# Machine-learning estimates (not first-principles results)

Calculations on InCo2Pr (space group Pmma) with ML-GGA-PBEsol yield a shear modulus of 39.5 GPa. With ML-r2SCAN+rVV10 with HSE06 band edges, we obtain for tetragonal Sr3Ti2O7 (001) contacted by fcc Cu (110) (remark: this method failed a lab check) an electron injection barrier of 0.43 eV. Calculations on tetragonal Pb2ZrTiO6 (110) [perovskite (100)] contacted by rhombohedral LiPb (10-11) with ML-r2SCAN+rVV10 with HSE06 band edges (remark: this method failed a lab check) yield an electron injection barrier of 0.29 eV. Calculations on a (001)-oriented surface of Ni2Co2MgY (space group Imm2) with ML-r²SCAN yield a work function φ of 3.67 eV. With ML-r²SCAN, we obtain for Ti4AlO4Te4 (space group F-43m) an E_form of -1.99 eV/atom. Calculations on S_Hf in HfMgS2 (space group P63/mmc) with ML-r2SCAN+rVV10 with HSE06 band edges (remark: further charges may be stable) yield a trap level Et − Ev (0/+) of 0.13 eV. Calculations on ilmenite-type CaSnO3 (01-12) contacted by fcc Au (111), fit 2 with ML-r2SCAN+rVV10 with HSE06 band edges (remark: this method failed a lab check) yield an electron injection barrier of 1.96 eV. Calculations on PdZnCaO4 (space group Imma) (at 300 K) with ML-r²SCAN yield a kL (no isotope scattering) of 10.2 W/(m K). With ML-r²SCAN, we obtain for HgCrDy6B12SeO33 (space group P213) (remark: without LO-TO splitting) a highest-frequency Γ mode without LO–TO splitting of 1395 1/cm. With ML-r2SCAN+rVV10, we obtain for strontium-germanium-boron-hydrogen glass (43 at.% Sr, 41 at.% Ge, 3 at.% B and 13 at.% H, mass density 2.181 g cm⁻³) (remark: a learned potential made the glass) an elastic modulus of 47.3 GPa. With ML-r²SCAN, we obtain for La4Ir3Sb (space group Pmm2) a shear modulus of 21.9 GPa. Calculations on the InAs0.5P0.5/GaP0.3125Sb0.6875 heterojunction, (001) orientation, at the in-plane lattice constant of GaAs with ML-HSE06 + SOC (remark: this method failed a lab check) yield a conduction band lineup (GaP0.3125Sb0.6875 measured from InAs0.5P0.5) of 0.60 eV. With an ML model of a dielectric-dependent hybrid + SOC, we obtain for SrHfO3/Sr0.5Pb0.5HfO3 on AgTaO3(001) (remark: this method failed a lab check) a conduction band lineup (Sr0.5Pb0.5HfO3 measured from SrHfO3) of -1.09 eV. Calculations on a (210)-oriented surface of GaNi (space group Pnma) with ML-RPBE yield a RPBE ΔE_ads(*H) of -0.26 eV. Calculations on Ir3Mg on amorphous Al2O3 with ML-r²SCAN (remark: a learned potential made the glass; this method failed a lab check) yield an effective workfunction Φ_eff of 3.89 eV. Calculations on Ga24.6Sr19.3O56.1 glass with an ML model of a learned potential yield a mass per unit volume of 4.28 g/cm3. With ML-r2SCAN with HSE06 band edges, we obtain for O on Bi's site in BiRhF6 (space group R-3) (remark: further charges may be stable) a trap level Et − Ev (-/0) of 1.70 eV. With ML-r2SCAN+rVV10 with HSE06 band edges, we obtain for the ZrSiSe–1L-SnO interface (remark: this method failed a lab check) an electron injection barrier of 2.33 eV. Calculations on Ni (001)/La-terminated La2SiO5 (010) with ML-r2SCAN+rVV10 with HSE06 band edges yield an electron injection barrier of 2.45 eV. With an ML model of a dielectric-dependent hybrid + SOC, we obtain for the PbTiO3/PbHfO3 heterojunction, (001) orientation, at the in-plane lattice constant of KTaO3 (remark: this method failed a lab check) a conduction band lineup (PbHfO3 measured from PbTiO3) of 0.36 eV. With ML-r²SCAN, we obtain for amorphous P0.82La0.18O0.928N0.928 (remark: a learned potential made the glass) a static dielectric constant of 9.7. With ML-HSE06 + SOC, we obtain for the AlAs0.6875Sb0.3125/GaAs0.8125P0.1875 heterojunction, (110) orientation, at the in-plane lattice constant of Ge (remark: this method failed a lab check) a valence band lineup (AlAs0.6875Sb0.3125 measured from GaAs0.8125P0.1875) of 0.14 eV. Calculations on Y22.1Si16.7O50.1N11 glass with an ML model of a learned potential yield a mass per unit volume of 4.23 g/cm3. Calculations on Rb3O (space group P63/mcm) with ML-r2SCAN+rVV10 yield a free-carrier plasma frequency of 2.14 eV. With ML-r²SCAN, we obtain for Mo3HSF23 (space group I4mm) a high-frequency dielectric constant ε∞ of 2.09. Calculations on La37.1Si4.1O48.8N10 glass with ML-r²SCAN (remark: a learned potential made the glass) yield a static dielectric constant of 26.5. Calculations on Tl3ScO6 (space group P-1) with ML-r²SCAN yield a high-frequency dielectric constant ε∞ of 6.32. Calculations on PuPtBa2O6 (space group C2/m) with ML-r²SCAN yield a hole effective mass mh* of 2.56 mₑ. Calculations on ZnTc3Y2 (space group R-3m) with ML-r2SCAN, quasi-harmonic to first order yield a r2SCAN-calculated average linear thermal expansivity at T = 300 K of 8.5 ×10⁻⁶ K⁻¹. With ML-r2SCAN+rVV10, we obtain for C14H26Cu2N4O10 (space group P-1) a bulk modulus K of 20.0 GPa. With ML-r²SCAN, we obtain for Re3Rb2S4O2 (space group P1) an electron effective mass of 4.6 mₑ. Calculations on a (010)-oriented surface of Al2ZnCoTi2 (space group Cmcm) with ML-r²SCAN yield an E_surf of 1.80 J/m².